Estimates, from a fitted model

For each compound: ML-estimated band gap [eV]; ML-estimated static dielectric constant
TlPb1.96Mn0.04Cl5: 3.8, 31.4
Rb2SeBr6: 2.1, 8.7
KRbCr2O7: 2.3, 6.5
KFe(MoS4)2: 1.3, 9.5
AgSbSF2: 2.6, 29.6
Sn2RuI3O2: 1.4, 16.5
Sm2TiZnO6: 3.5, 28.5
Mn2Al2Cr4Cd5S16: 2.0, 10.9